Properties predicted by machine learning for materials that may not exist:

According to ML-r2SCAN, La17SmSi4As5N2 (space group P-6m2, no. 187) has a Poisson ratio of 0.280.

According to ML-r2SCAN, Ti$_3$Au$_4$Ga$_2$ (space group #12) has an imaginary part of the dielectric constant due to interband transitions at 1.5 eV of 26.0.

According to ML-r2SCAN, TiCr2NiBi2 (space group Pm-3m) has a density of states at the Fermi energy of 0.344 per eV per atom.

At the ML-r2SCAN level, Tm$_4$B$_3$C$_4$ (space group #2) shows a mean sound velocity v$_m$ of 3.00 km/s.